Machine-learning estimates, not calculations

formula	method	remark	work of separation [J m-2]
TaN(11-20) [P-6m2] grown on NiTe2(0001)	ML-r2SCAN+rVV10	-	1.83
Ho(0001) grown on Hf2Si(211)	ML-r2SCAN+rVV10	-	2.92
Ta3Al2C(110) grown on CaAg(001)	ML-r2SCAN+rVV10	-	2.21
Au(110) grown on CdCN2(01-12)	ML-r2SCAN+rVV10	this method failed a lab check: work of separation	0.87
BaAgP(10-12) grown on MgF2(100)	ML-r2SCAN+rVV10	-	0.64
YAg(100) grown on ZrSi(010)	ML-r2SCAN+rVV10	-	2.64
YRh2(111) grown on ZnO2H2(001)	ML-r2SCAN+rVV10	this method failed a lab check: work of separation	2.32
Pm-3m HoTl(110) on Im-3m W(100)	ML-r2SCAN+rVV10	-	3.75
SnO2(100) (rutile structure) with a Ru(0001) overlayer	ML-r2SCAN+rVV10	this method failed a lab check: a work of adhesion's change between two substrates	2
Pnma ZrPtGe(100) on Fm-3m CdF2(110)	ML-r2SCAN+rVV10	this method failed a lab check: work of separation	2.94
IrGe(011) grown on TbHg(100)	ML-r2SCAN+rVV10	-	3.52
PtCoO2(11-20) grown on ThN(111)	ML-r2SCAN+rVV10	-	4.46
Na2Te(111) grown on ZnSiO3(100)	ML-r2SCAN+rVV10	-	1.5
ZrC(100) grown on TiSi(210)	ML-r2SCAN+rVV10	-	2.04
MgS(100) grown on SnSb2Te4(0001)	ML-r2SCAN+rVV10	-	0.31
HfB2(10-11) grown on SrMg(100)	ML-r2SCAN+rVV10	-	2.2
MnPt(110) grown on LaCd(111)	ML-r2SCAN+rVV10	-	2.72
I41/amd Mo2N(101) on P-3m1 SrMg2As2(10-11)	ML-r2SCAN+rVV10	this method failed a lab check: work of separation	1.95
NdHg(111) grown on NbAs2(20-1)	ML-r2SCAN+rVV10	-	2.22
SrS(100) grown on MnO2(110)	ML-r2SCAN+rVV10	-	0.94
Cmcm NbB(010) on P-31c Ti6O(10-10)	ML-r2SCAN+rVV10	-	4.39
CoSi2(110) grown on TiO2(110) [P42/mnm]	ML-r2SCAN+rVV10	this method failed a lab check: work of separation	1.37
Pt2Si(112) grown on MgSiAs2(110)	ML-r2SCAN+rVV10	this method failed a lab check: work of separation	1.94
C2 Ni5Ge3(100) on P-4m2 CdZnTe2(100) [zincblende (110)]	ML-r2SCAN+rVV10	this method failed a lab check: work of separation	1.31